Estimated by a model fitted to DFT

cubic magnesium oxide [Fm-3m], silver–fluorine defect pair (Ag_{Mg}–F_{O}) / surrogate hybrid DFT (HSE06) / binding energy of the complex for (Ag_{Mg}-F_{O}) (q = +1) formed from Ag_{Mg} (q = 0) + F_{O} (q = +1) (energy cost of separating the pair) 0.31 eV
c-indium(III) oxide, tantalum–chromium defect pair (Ta_{In}–Cr_{i}) / estimated hybrid DFT (HSE06) (remark: shallow levels aren't counted) / trap level Et − Ev (4+/3+) 1.49 eV
rutile tin dioxide, scandium–manganese defect pair (Sc_{Sn}–Mn_{i}) / ML-estimated hybrid DFT (HSE06) / binding energy of the complex for (Sc_{Sn}-Mn_{i}) (q = +2) formed from Sc_{Sn} (q = -1) + Mn_{i} (q = +3) (energy cost of separating the pair) 2.08 eV
C [Fd-3m], interstitial H next to interstitial Mn / ML-predicted hybrid DFT (HSE06) / binding energy of the complex for neutral defects (energy cost of separating the pair) 3.61 eV
zircon-type ZrSiO4, arsenic hopping between interstitial positions, singly positive / ML-estimated hybrid DFT (HSE06) / migration barrier 0.51 eV
c-BN, Al on B's site next to Zn on B's site / ML-estimated hybrid DFT (HSE06) (remark: shallow levels aren't counted) / trap level Et − Ev (1+/0) 0.18 eV
Y3Al5O12 [Ia-3d], Ta migration by the interstitial mechanism, garnet, charge +2 / ML-DFT (r2SCAN) / migration barrier 1.42 eV
α-aluminum oxide [R-3c], niobium–fluorine defect pair (Nb_{Al}–F_{i}) / ML-hybrid DFT (HSE06) / binding energy of the complex for neutral defects (energy cost of separating the pair) 4.24 eV
zinc-blende gallium arsenide, zinc–copper defect pair (Zn_{Ga}–Cu_{i}) / ML-hybrid DFT (HSE06) / binding energy of the complex for (Zn_{Ga}-Cu_{i}) (q = 0) formed from Zn_{Ga} (q = -1) + Cu_{i} (q = +1) (energy cost of separating the pair) 0.51 eV
monoclinic ZrO2 [P21/c], interstitial Co next to interstitial F / ML-estimated hybrid DFT (HSE06) / binding energy of the complex for (Co_{i}-F_{i}) (q = +3) formed from Co_{i} (q = +3) + F_{i} (q = 0) (energy cost of separating the pair) 0.29 eV
hexagonal lanthana, molybdenum–sodium defect pair (Mo_{La}–Na_{La}) / ML-estimated hybrid DFT (HSE06) / binding energy of the complex for (Mo_{La}-Na_{La}) (q = -1) formed from Mo_{La} (q = +1) + Na_{La} (q = -2) (energy cost of separating the pair) 0.42 eV
fluorite-type calcium fluoride, palladium hopping between interstitial positions, doubly positive / estimated hybrid DFT (HSE06) / migration barrier 2.16 eV
tetragonal hafnium silicate [I41/amd], boron–zirconium defect pair (B_{Hf}–Zr_{Si}) / ML-predicted hybrid DFT (HSE06) (remark: shallow levels aren't counted) / trap level Et − Ev (1+/0) 0.79 eV
wurtzite aluminum nitride, selenium–strontium defect pair (Se_{N}–Sr_{Al}) / ML-predicted hybrid DFT (HSE06) (remark: shallow levels aren't counted) / trap level Et − Ev (0/1-) 5.57 eV
diamond-cubic Ge [Fd-3m], S on Ge's site next to interstitial Be / ML-estimated hybrid DFT (HSE06) / binding energy of the complex for neutral defects (energy cost of separating the pair) 1.43 eV
HfZrO4 [Pc], O on Zr's site next to O on Zr's site, an ordered alloy / ML-hybrid DFT (HSE06) (remark: shallow levels aren't counted) / trap depth Ec − Et (0/2-) 2.55 eV
zinc-blende Si0.5Ge0.5, fluorine–sodium defect pair (F_{i}–Na_{i}), modeled as an ordered alloy / estimated hybrid DFT (HSE06) / binding energy of the complex for (F_{i}-Na_{i}) (q = +2) formed from F_{i} (q = +1) + Na_{i} (q = +1) (energy cost of separating the pair) -0.04 eV
alpha-quartz silica, scandium–carbon defect pair (Sc_{Si}–C_{i}) / surrogate hybrid DFT (HSE06) (remark: shallow levels aren't counted) / trap depth Ec − Et (1+/0) 4.32 eV
tetragonal tin monoxide, palladium hopping between interstitial positions, doubly positive / ML-DFT (r2SCAN) / migration barrier 0.93 eV
rutile germania, arsenic hopping between interstitial positions, singly negative / ML-DFT (r2SCAN) / migration barrier 1.01 eV
bulk 2H-tungsten diselenide, phosphorus hopping between interstitial positions, singly positive / ML-estimated hybrid DFT (HSE06) / migration barrier 0.99 eV
zinc-blende ZnTe, helium hopping between interstitial positions, net charge 0 / surrogate DFT (r2SCAN) / migration barrier 0.62 eV
tetragonal STO, magnesium–zinc defect pair (Mg_{Ti}–Zn_{Ti}) / estimated hybrid DFT (HSE06) / binding energy of the complex for (Mg_{Ti}-Zn_{Ti}) (q = -2) formed from Mg_{Ti} (q = -2) + Zn_{Ti} (q = 0) (energy cost of separating the pair) 0.22 eV
diamond cubic Si [Fd-3m], Pt on Si's site next to interstitial Si / ML-hybrid DFT (HSE06) (remark: shallow levels aren't counted) / trap level Et − Ev (2+/1+) 0.23 eV